Machine-learning estimates, not calculations

With estimated r2SCAN+rVV10, we obtain for palmierite-type Ba$_3$P$_2$O$_8$(0001) on top of rhombohedral Bi$_2$Te$_3$(0001) an ideal work of separation (W$_{sep}$) of 0.2 J m-2.
With estimated r2SCAN+rVV10, we obtain for hexagonal Ta$_3$AlC$_2$(0001) on top of tetragonal Ga$_2$AsP(001) [zincblende (100)] (remark: this method failed a lab check: work of separation) an ideal work of separation (W$_{sep}$) of 2.9 J m-2.
Calculations on cubic ScPt(110) on top of β-Mo$_2$N(001) with estimated r2SCAN+rVV10 yield an ideal work of separation (W$_{sep}$) of 2.9 J m-2.
Calculations on Fm-3m KH(100) on R-3c Al2O3(0001) with estimated r2SCAN+rVV10 yield an ideal work of separation (W$_{sep}$) of 1.5 J m-2.